Within ML-DFT (r2SCAN), ScNi on β-Ga2O3(001) is found to have an interface energy of -3.82 J/m².

Within ML-DFT (r2SCAN), HfC/AlN(10-10) is found to have an interface energy of 2.55 J/m².

V3Si/AlGaAs2(110) was studied in ML-DFT (r2SCAN), where its interface energy equals 1.10 J/m².

Within ML-DFT (r2SCAN), Pd2Ge/GaN(000-1) is found to have an interface energy of 1.83 J/m².

Within ML-DFT (r2SCAN), CoAl/BP(110) is found to have an interface energy of 2.10 J/m².

ScSi/AlGaN2(10-10) was studied in ML-DFT (r2SCAN), where its interface energy equals 0.58 J/m².

Within ML-DFT (r2SCAN), Tm on BeTe(001) is found to have an interface energy of -1.34 J/m².

Within ML-DFT (r2SCAN), NiAs/Cd2SeTe(001) is found to have an interface energy of 0.86 J/m².

NiSb2 on In2AsP(001) was studied in ML-DFT (r2SCAN), where its interface energy equals 0.80 J/m².

PtCoO2 on GaP(001) was studied in ML-DFT (r2SCAN), where its interface energy equals -1.61 J/m².

Within ML-DFT (r2SCAN), Sm/ZnO(000-1) is found to have an interface energy of -7.10 J/m².

PdZn/InAlP2(110) was studied in ML-DFT (r2SCAN), where its interface energy equals 0.86 J/m².

NbPd3 on InAlP2(001) was studied in ML-DFT (r2SCAN), where its interface energy equals 0.35 J/m².

Within ML-DFT (r2SCAN), Rh3Se8/F-terminated diamond(110) is found to have an interface energy of -3.81 J/m².

Within ML-DFT (r2SCAN), LaPd3/BAs(001) is found to have an interface energy of 0.06 J/m².

ErSi on InGaP2(110) was studied in ML-DFT (r2SCAN), where its interface energy equals -0.45 J/m².

Within ML-DFT (r2SCAN), Pd2Si/In2AsP(110) is found to have an interface energy of 0.81 J/m².

Pt7Cu on Si(111) was studied in ML-DFT (r2SCAN), where its interface energy equals -3.39 J/m².

Zr2Ga on β-Ga2O3(100) was studied in ML-DFT (r2SCAN), where its interface energy equals -2.61 J/m².

RhIn on GaP(001) was studied in ML-DFT (r2SCAN), where its interface energy equals 0.86 J/m².

Ti3Pd5/InAlP2(001) was studied in ML-DFT (r2SCAN), where its interface energy equals 0.05 J/m².

HfRh3/CdTe(001) was studied in ML-DFT (r2SCAN), where its interface energy equals 0.71 J/m².

Ti2Pd/Cd2SeTe(001) was studied in ML-DFT (r2SCAN), where its interface energy equals 0.10 J/m².

Within ML-DFT (r2SCAN), TiSb2/AlGaAs2(001) is found to have an interface energy of 0.89 J/m².

Within ML-DFT (r2SCAN), Er5Si3/AlGaAs2(001) is found to have an interface energy of -0.75 J/m².

Within ML-DFT (r2SCAN), ErAu/4H-SiC(0001) is found to have an interface energy of 1.49 J/m².

Mo/3C-SiC(110) was studied in ML-DFT (r2SCAN), where its interface energy equals 2.31 J/m².

Within ML-DFT (r2SCAN), HfSn/Si(110) is found to have an interface energy of 0.29 J/m².

V2H/F-terminated diamond(001) was studied in ML-DFT (r2SCAN), where its interface energy equals -2.07 J/m².

Ru2Si/4H-SiC(0001) was studied in ML-DFT (r2SCAN), where its interface energy equals 1.47 J/m².

Within ML-DFT (r2SCAN), α-FeSi2/GaN(0001) is found to have an interface energy of 0.99 J/m².

Ti on 4H-SiC(000-1) was studied in ML-DFT (r2SCAN), where its interface energy equals -1.45 J/m².